Machine-learning estimates (not simulated directly).

When the YAg–O-terminated diamond(110) interface is calculated with ML-r2SCAN with HSE06 band edges (remark: this method failed a lab check), the hole Schottky barrier is 1.69 eV.